Learned estimates of DFT results

## HgNa2O6Se2 (R-3m, no. 166)
ML-r2SCAN shifted to the HSE06 gap results
birefringence in the long-wavelength limit: 0.17

## C26H38AgN4O8 (P1)
ML-r2SCAN+rVV10 shifted to the HSE06 gap results
birefringence in the long-wavelength limit: 0.16

## Ba2KPaS5 (Immm, no. 71)
ML-r2SCAN+rVV10 shifted to the HSE06 gap results
birefringence in the long-wavelength limit: 0.08

## Bi2Br2SeTe (Pm, no. 6)
ML-r2SCAN+rVV10 shifted to the HSE06 gap results
birefringence in the long-wavelength limit: 0.24

## BiSb6Te12Y (P21/m, no. 11)
ML-r2SCAN shifted to the HSE06 gap with spin–orbit coupling results
birefringence in the long-wavelength limit: 0.9

## Be5N4Ti (Pmma, no. 51)
ML-r2SCAN shifted to the HSE06 gap results
birefringence in the long-wavelength limit: 0.25

## Y2Mo3O12 (yttrium molybdate) (C2/c, no. 15)
ML-r2SCAN+U shifted to the HSE06 gap results
birefringence in the long-wavelength limit: 0.06

## Sn3O2F2 (Pnma)
ML-r2SCAN+rVV10 shifted to the HSE06 gap results
birefringence in the long-wavelength limit: 0.08

## Cs2Zn2O3 (C2/m)
ML-r2SCAN shifted to the HSE06 gap results
birefringence in the long-wavelength limit: 0.06

## AsCl6Rb2Ti (P-1, no. 2)
ML-r2SCAN+U+rVV10 shifted to the HSE06 gap results
birefringence in the long-wavelength limit: 0.04

## HfLi2Sc2Se6 (C2/m, no. 12)
ML-r2SCAN shifted to the HSE06 gap results
birefringence in the long-wavelength limit: 0.25

## Cl6ScSnTl (P312, no. 149)
ML-r2SCAN+rVV10 shifted to the HSE06 gap results
birefringence in the long-wavelength limit: 0.05

## AgBaS3Sc (Pnma, no. 62)
ML-r2SCAN shifted to the HSE06 gap results
birefringence in the long-wavelength limit: 0.07

## LaGeON (Pca21)
ML-r2SCAN shifted to the HSE06 gap results
birefringence in the long-wavelength limit: 0.18

## CdF28Fe4Sr7 (P21, no. 4)
ML-r2SCAN+U shifted to the HSE06 gap results
birefringence in the long-wavelength limit: 0.010

## Ba5La3Mn4O24Sn4 (P1, no. 1)
ML-r2SCAN+U shifted to the HSE06 gap results
birefringence in the long-wavelength limit: 0.14

## Ra2Li4AlH6C15O16 (P21/m, no. 11)
ML-r2SCAN shifted to the HSE06 gap results
birefringence in the long-wavelength limit: 0.25

## I3La3Ni3O20Sr2 (P312, no. 149)
ML-r2SCAN shifted to the HSE06 gap results
birefringence in the long-wavelength limit: 0.03

## Sr12Ca8Te6Se5S9 (P-1)
ML-r2SCAN+rVV10 shifted to the HSE06 gap results
birefringence in the long-wavelength limit: 0.009

## Ag3RbS2 (C2/m, no. 12)
ML-r2SCAN+rVV10 shifted to the HSE06 gap results
birefringence in the long-wavelength limit: 0.15

## BaCl9Cs3Ge2 (P-3m1, no. 164)
ML-r2SCAN+rVV10 shifted to the HSE06 gap results
birefringence in the long-wavelength limit: 0.004

## CaLaO6TaZn (Pc, no. 7)
ML-r2SCAN shifted to the HSE06 gap results
birefringence in the long-wavelength limit: 0.021

## As2BaO6 (P-31m, no. 162)
ML-r2SCAN shifted to the HSE06 gap results
birefringence in the long-wavelength limit: 0.03

## EuLu2F8 (C2/m)
ML-r2SCAN shifted to the HSE06 gap results
birefringence in the long-wavelength limit: 0.022